Estimated by a model fitted to DFT

surrogate r2SCAN+rVV10 predicts that orthorhombic Ag3Sn(100)/cubic LaNi2(111) has a work of separation W_sep of 2 J m⁻².

surrogate r2SCAN+rVV10 predicts that cubic ScSb(100)/orthorhombic CoGe2(111) has a work of separation W_sep of 1.2 J m⁻².

surrogate r2SCAN+rVV10 predicts that tetragonal AlGaAs2(001) [zincblende (100)]/cubic BaSnO3(110) has a work of separation W_sep of 1.1 J m⁻².

surrogate r2SCAN+rVV10 gives anti-ThCr2Si2-type Gd2BiO2(101)/hexagonal Sm(0001) a work of separation W_sep of 2 J m⁻².